melt-quenched amorphous H₄₉Fe₄₁N₁₀ (mass density 2.176 g cm⁻³); ML-r2SCAN+rVV10 (remark: a learned potential made the glass); mean bond length 2.018 Å
Ra₃NiSbAsO₉ in P6₃mc, no. 186; ML-r2SCAN+U shifted to the HSE06 gap; refractive index at 589 nm 2.00
CuPo in P6₃/mmc, no. 194; ML-r2SCAN; density 9.6 g/cm³
ZrTiZnAl in P4mm, no. 99; ML-r2SCAN; cohesive energy with spin-orbit coupling 4.18 eV/atom
TiMnPdIr in F-43m; ML-r2SCAN; bulk over shear modulus 4.14
K₅H₂Au₃Br₁₅ in P2₁/c, no. 14; ML-HSE06; predicted least direct gap with spin-orbit coupling 1.58 eV
Pr(SO₄)Cl in P2₁/c, no. 14, at 300 K; ML-r2SCAN; median free path (heat carriers) 5.7 nm
melt-quenched amorphous Se₅₄Si₂₅Y₂₁; ML-r2SCAN+rVV10 (remark: a learned potential made the glass); mean coordination 4.0
NaLa2TaS6 in R-3; ML-r2SCAN; predicted least direct gap with spin-orbit coupling 1.72 eV
Sr12Mg3In4Au in Cmcm; ML-r2SCAN; plasmonic quality −ε1/ε2 at 633 nm 0.56
SnS₂(0001) (P3̄m1)/Ge(110) (Fd3̄m) heterointerface; ML-r2SCAN+rVV10 with HSE06 band edges; conduction offset (film less substrate) 0.00 eV
ErRh₃Si₂ in Imma, no. 74; ML-r2SCAN; highest plasma frequency 3.67 eV
Pd₃Se₂ in C2/c, no. 15; ML-r2SCAN; lowest plasmon 17.4 eV
ScZnInSn in Pmmm, no. 47; ML-r2SCAN; lowest plasma frequency 6.00 eV
Hf₆Ti₃Ag₄Sn₉Rh₂ in P6̄2m, no. 189; ML-r2SCAN; states at Fermi level with spin-orbit coupling 0.488 per eV per atom
Ru₉ZnGe₂ in I4/mmm, no. 139; ML-r2SCAN; Young's modulus 301 GPa